Estimates, from a fitted model

Columns: ML-estimated bandgap [eV]; ML-estimated bulk modulus [GPa]
Ti0.01Ca2.99CuRhO6 0.75 121
AgLaS3 1.8 62
NaLiPS3 3.6 27.3
ScSrCl5 5.2 25.1
Y0.08Ga1.92O3 5.1 188
BaZrS0.85Se2.15 1.4 61
Cs0.05Na0.95SnAsS4 2.2 20.3
Bi4PtS4O12 2.3 56